ML-r²SCAN gives Mo1 V4 W5 [P4/mmm] a fraction of daylight transmitted by a 10-nm-thick film of 17.8 %.

ML-r²SCAN predicts that Cd1 Cu2 S4 Ti1 [I-42m] has a highest figure of merit for piezoelectric energy harvesting of 0.58 GPa.

ML-r²SCAN gives Pt5 Si1 Ti3 [Imma] a vF,rms of 2.77 ×10⁵ m/s.

ML-r²SCAN and r²SCAN+rVV10 predicts that N2 Se2 Te1 [C2/m] has a birefringence Δn of 1.542.

ML-r²SCAN+rVV10 with HSE06 band edges predicts that the AlNbO4(001)/KPrS2(0001) interface (remark: 4f levels left out) has a conduction-band offset (film minus the substrate) of -2.50 eV.

ML-r²SCAN+rVV10 shifted to the HSE06 gap predicts that C12H2F8N2 [P2_1/c] has a direct absorption onset at α = 1 μm⁻¹ of 2.92 eV.

ML-r²SCAN gives the neutral point defect V(Hg) in Hg2 N2 Te1 [P222_1] a net magnetic moment of the vacancy supercell relative to the pristine supercell of -0.002 μB.

ML-r²SCAN+rVV10 predicts that a LiOH(001)/NaErS2(10-14) junction has an interface dipole (ID) of -2.25 eV.

ML-r²SCAN+rVV10 predicts that C10H11AlS3 [P2_1/m] has an estimated band gap volume deformation potential of 1.03 eV.

ML-r²SCAN shifted to the HSE06 gap predicts that Ga3 O6 Sc1 Sr2 [P4/mmm] has a direct absorption onset at α = 1 μm⁻¹ of 2.28 eV.

ML-r²SCAN shifted to the HSE06 gap predicts that lithium orthotellurate [R-3] has a refractive index n (λ = 589 nm) of 1.72.

ML-r²SCANh predicts that Al15 Nb1 O48 Sr16 [Fm-3m] has a mean atomic volume of 11.0 A^3/atom.